{"compound": "Pd₂Ge/GaSb(001) metal-semiconductor junction", "method": "ML-r2SCAN", "specific interface energy γ_i [J/m²]": 0.53}
{"compound": "ScNi₂/InP(001) metal-semiconductor junction", "method": "ML-r2SCAN", "specific interface energy γ_i [J/m²]": -0.32}
{"compound": "IrSn2 on ZnO(10-10)", "method": "ML-r2SCAN", "specific interface energy γ_i [J/m²]": 1.15}
{"compound": "AuGa/CdSe(0001) metal-semiconductor junction", "method": "ML-r2SCAN", "specific interface energy γ_i [J/m²]": 0.42}